Read every value below as a machine-learned estimate of what the stated method would give, not as a calculation or measurement. Some random noise has been added.

For Mn at an interstitial site in the first coordination shell of the Cl interstitial in Ge, the estimated HSE06 neutral-pair binding energy is 0.24 eV.
For the stepwise interstitial binding energy for the H_i defect trapped by a vacancy whose nearest neighbours include three Zn in Ge (Fd-3m) (remark: all defects neutral), the estimated HSE06 value is about 1.9 eV.
For substitutional P on the O site immediately neighbouring an extra Nb atom between lattice sites in quartz-type GeO2, we find the estimated HSE06 binding energy (neutral pair relative to its separate neutral parts, positive if bound) to be 3.3 eV.
In this work, the energy of segregation (dopant at the optimal interface site minus dopant in the semiconductor) for substitutional Bi on the Si site at the Nb3Ga/Si(111) interface (remark: an idealized interface) at the estimated r2SCAN level is -0.9 eV.
According to estimated r2SCAN, the relaxed work of separation (cost per unit area of detaching the film, with the impurity on the more favourable face) for NiAl(110) on MnP-type NiSi(111) with a sheet density of 4.4e14 B atoms per cm² trapped beneath the film (remark: not checked against measurements) equals about 2.6 J/m².
If you need the segregation energy (final minus initial energy as the dopant leaves the semiconductor interior for the best interface site) for an interstitial Au atom at the interface of Si(110) with an overlayer of NiSi2 (remark: an idealized interface), estimated r2SCAN gives -1.9 eV.
Entry for the 1NN complex of Se at a site normally held by Si with Ta on a host lattice site in Si: estimated HSE06 pair binding energy (energy of the isolated neutral defects minus that of the neutral pair) = about 1.43 eV.
The estimated r2SCAN+rVV10 data give the work of separation for Ir(111) on V-ended aluminium diboride-type VB2(0001) with 5.6 H atoms per square nanometre where the two meet (remark: this method has passed no lab check, and failed one on pairs that react) as about 4.7 J/m².
The estimated HSE06 interstitial-to-cluster binding energy for Si (Fd-3m) containing one Ni atom in an interstitial position attached to the vacancy-dopant cluster Sb4V (remark: all defects neutral) is 1.5 eV.
Within estimated HSE06, the neutral complex binding energy for one Ta atom in place of a host Ge atom next to H at a site normally held by Si in SiGe, ordered as zinc blende (the real alloy is random) comes to 3.0 eV.
At the estimated HSE06 level, the defect-pair binding energy for a single Na interstitial and the O-on-P substitution on neighbouring sites in InP (remark: all defects neutral) is 0.6 eV.
Modelling an interstitial Au atom bound to a monovacancy with three Sn substituted in its first shell in germanium with estimated HSE06, one finds that the interstitial detachment energy (cost of moving the added interstitial far from the cluster, all species neutral) is 3.26 eV.
System: bixbyite Sc2O3 with As on the Sc sublattice sitting right next to the F_i defect; functional: estimated HSE06; defect-pair binding energy (all species neutral, positive for attraction): 4.0 eV.
In the estimated HSE06 description of one Na atom in place of a host Si atom and substitutional Ca on the Si site in adjacent positions in the silicon lattice, the defect-pair binding energy (all species neutral, positive for attraction) is about 2.98 eV.
For reference, the estimated r2SCAN segregation energy (best interface site versus semiconductor bulk, negative values favour pile-up) for Cu at an interstitial site at the interface of Si(001) with an overlayer of Co (hcp) (remark: an idealized interface) is -1.6 eV.
For the interface between Ag(111) and RuO2(101) (rutile structure) containing 1/2 ML of B (remark: this method has passed no lab check, and failed one on pairs that react), the impurity-modified work of separation expected from estimated r2SCAN+rVV10 is 1.0 J/m2.
